Estimates, from a fitted model

For each compound: ML-estimated total thermal conductivity [W/m·K]; ML-estimated atomic volume Ω [Å³ per atom]
Al0.08In0.92N, 30.4 15.0
KScTi2S6, 1.46 23
Rb3Na3MnS5, 0.92 28
Fe2Cu0.08Ag0.92S3, 3.42 21
MoSF4, 1.35 17.1
Sm3Ga5MoO14, 2.07 12.6
Cs0.16K0.84CaF3, 2.88 17.0
Cs2TiS3, 0.82 32
HoGaO3, 6.7 11.6
NbCu3Se0.14S3.86, 3.64 20
Cs0.8In0.33Sn0.67Se2, 0.437 34
Ba2GeS6Te2W2, 0.99 26
ZnO0.992Se0.008, 30.7 12.1
Nd0.99Zr0.01VO4, 7.2 14.4
NaTa2O4, 8.0 12.2
KGdZnS3, 1.49 25